Learned estimates of DFT results for known or invented materials (not calculations)

| formula | symmetry | case | functional | remark | result |
|---|---|---|---|---|---|
| MnZr3S8 | R-3m | Mn on Zr's site, in the growth that favours it most | ML-r2SCAN with HSE06 band edges | further charges may be stable | formation energy for E_F in the middle of the band gap 0.48 eV |
| Al₂Si₂O₇ | C2/c | Cl_O | an ML model of the study of a defect (r2SCAN, against HSE06's band edges) | further charges may be stable | defect formation enthalpy at mid-gap E_F under the growth conditions most favourable to the defect 1.53 eV |
| Mg₄Te₃S | Pmm2 | Br_Te | an ML model of the study of a defect (r2SCAN+rVV10, against HSE06's band edges) | further charges may be stable | defect formation enthalpy at mid-gap E_F under the growth conditions most favourable to the defect -0.12 eV |
| InScTe₃ | Cmc2₁ | Va_In, growth conditions most conducive to defect formation | ML-r2SCAN+rVV10 with HSE06 band edges | further charges may be stable | formation energy for E_F in the middle of the band gap 1.20 eV |